Estimates, from a fitted model

Does anyone have the ML-estimated refractive index of FeSbBr2O2 handy?
It's 2.18.
For the model, Ge$_{6}$Te$_{10}$Au gets an ML-estimated index n of 4.01.